Estimated by a model fitted to DFT

According to estimated r2SCAN+rVV10, a film of cubic ScAl<sub>3</sub> (110) on ilmenite-type CaSnO<sub>3</sub> (01-12) (remark: this method failed a lab check: work of separation) has a work of separation per unit area of 2 J/m2.

At the estimated r2SCAN+rVV10 level, a film of CsCl-type NdCd (100) on cubic Co<sub>2</sub>MnSi (110) shows a work of separation per unit area of 3.15 J/m2.

According to estimated r2SCAN+rVV10, a film of cubic ThN (111) on α-CdP<sub>2</sub> (100) (remark: this method failed a lab check: work of separation) has a work of separation per unit area of 1.83 J/m2.

According to estimated r2SCAN+rVV10, I4/mmm In(110) on P63/mmc MnBi(10-10) has a work of separation per unit area of 1.06 J/m2.

According to estimated r2SCAN+rVV10, a film of tetragonal Pd<sub>4</sub>S (100) on tetragonal TiAl<sub>3</sub> (112) has a work of separation per unit area of 4.45 J/m2.

According to estimated r2SCAN+rVV10, a film of tetragonal Ta<sub>2</sub>Si (101) on tetragonal MoO<sub>2</sub> (100) has a work of separation per unit area of 2.49 J/m2.

According to estimated r2SCAN+rVV10, a film of orthorhombic MgTi<sub>2</sub>O<sub>5</sub> (110) on ε-ZnO<sub>2</sub>H<sub>2</sub> (001) has a work of separation per unit area of 1.36 J/m2.

At the estimated r2SCAN+rVV10 level, a film of cubic FeNi<sub>3</sub> (100) on rutile CoF<sub>2</sub> (100) (remark: this method failed a lab check: work of separation) shows a work of separation per unit area of 1.09 J/m2.

According to estimated r2SCAN+rVV10, Pm-3m TaIr3(100) on I4/mmm TiGa3(112) has a work of separation per unit area of 4.58 J/m2.

At the estimated r2SCAN+rVV10 level, La(111) on YSi(010) (CrB structure) (remark: this method has passed no lab check, and failed one on pairs that react) shows an interface separation energy of 1.78 J/m2.

At the estimated r2SCAN+rVV10 level, P213 RuSi(110) on Fm-3m MnO(100) shows a work of separation per unit area of 1.57 J/m2.

At the estimated r2SCAN+rVV10 level, a film of hcp Os (0001) on chalcopyrite CaGeN<sub>2</sub> (100) (remark: this method failed a lab check: work of separation) shows a work of separation per unit area of 3.32 J/m2.